Estimates from a network trained on simulations for possibly hypothetical materials (not first-principles results)

ML-r2SCAN run on nickel-manganese glass (62 at.% Ni and 38 at.% Mn) (remark: a learned potential made the glass) finished: density = 7.9 g/cm³
ML-r²SCAN+rVV10 run on amorphous Sb56Ga29Ge15 oxide (remark: a learned potential made the glass) finished: density = 5.5 g/cm³
ML-r2SCAN run on zirconium-cobalt-phosphorus glass (26 at.% Zr, 17 at.% Co and 57 at.% P) (remark: a learned potential made the glass) finished: density = 5.4 g/cm³
ML-r²SCAN+rVV10 run on Hf28.5Ga5.8O65.7 glass (remark: a learned potential made the glass) finished: density = 8.9 g/cm³
ML-r²SCAN+rVV10 run on amorphous Al34Sr29Hf26Ni11 oxide (remark: a learned potential made the glass) finished: density = 5.5 g/cm³
ML-r²SCAN+rVV10 run on Al15.9P12.9Zr5.1O66.2 glass (remark: a learned potential made the glass) finished: density = 3.1 g/cm³
ML-r²SCAN+rVV10 run on Si21.9Y10.8Ca4.5O59.7N3.1 glass (remark: a learned potential made the glass) finished: density = 3.4 g/cm³
ML-r²SCAN+rVV10 run on silicon-antimony-sulfur glass (22 at.% Si, 52 at.% Sb and 26 at.% S) (remark: a learned potential made the glass) finished: density = 4.4 g/cm³
ML-r²SCAN+rVV10 run on Ta22.3La5.5Hf2.7O69.5 glass (remark: a learned potential made the glass) finished: density = 7.6 g/cm³
ML-r²SCAN+rVV10 run on amorphous La74Nb26 oxide (remark: a learned potential made the glass) finished: density = 5.9 g/cm³
ML-r²SCAN+rVV10 run on La28.8Ta7Hf1.1O63 glass (remark: a learned potential made the glass) finished: density = 6.8 g/cm³
ML-r2SCAN run on nickel-platinum-boron-phosphorus glass (40 at.% Ni, 38 at.% Pt, 13 at.% B and 9 at.% P) (remark: a learned potential made the glass) finished: density = 13.5 g/cm³
ML-r²SCAN+rVV10 run on Zr30.7Si2.7O66.7 glass (remark: a learned potential made the glass) finished: density = 5.3 g/cm³
ML-r²SCAN+rVV10 run on amorphous Sb11Ge9Te71S9 (remark: a learned potential made the glass) finished: density = 5.4 g/cm³
ML-r²SCAN+rVV10 run on amorphous Al54La20Hf17Zr9 oxide (remark: a learned potential made the glass) finished: density = 5.4 g/cm³
ML-r²SCAN+rVV10 run on silicon-tellurium-sulfur glass (18 at.% Si, 43 at.% Te and 39 at.% S) (remark: a learned potential made the glass) finished: density = 3.8 g/cm³
ML-r²SCAN+rVV10 run on Si31.9Al3.9La3.5O31.5N29.1 glass (remark: a learned potential made the glass) finished: density = 3.2 g/cm³
ML-r²SCAN+rVV10 run on titanium-selenium-sulfur glass (48 at.% Ti, 27 at.% Se and 25 at.% S) (remark: a learned potential made the glass) finished: density = 4.4 g/cm³
ML-r²SCAN+rVV10 run on germanium-antimony-selenium glass (13 at.% Ge, 61 at.% Sb and 26 at.% Se) (remark: a learned potential made the glass) finished: density = 5.7 g/cm³
ML-r²SCAN+rVV10 run on W18.6In6.2Si3.4O71.8 glass (remark: a learned potential made the glass) finished: density = 5.4 g/cm³
ML-r2SCAN run on amorphous Ni39N15Co26Al20 (remark: a learned potential made the glass) finished: density = 7.0 g/cm³
ML-r²SCAN+rVV10 run on niobium-germanium-selenium glass (67 at.% Nb, 9 at.% Ge and 24 at.% Se) (remark: a learned potential made the glass) finished: density = 7.5 g/cm³
ML-r²SCAN+rVV10 run on Al19.6Y6.8Ti6.4Hf4.9O62.3 glass (remark: a learned potential made the glass) finished: density = 4.7 g/cm³
ML-r²SCAN+rVV10 run on antimony-tellurium-selenium glass (58 at.% Sb, 4 at.% Te and 38 at.% Se) (remark: a learned potential made the glass) finished: density = 5.6 g/cm³